Surrogate-model predictions

When P63/mmc MoS2(0001) on R-3 YI3(0001) is calculated with ML-estimated r²SCAN+rVV10, the work of separation is 0.21 J/m².
When a PdTe (0001) [P63/mmc]/NbSb2 (10-1) [C2/m] stack is calculated with ML-estimated r²SCAN+rVV10, the work of separation is 1.42 J/m².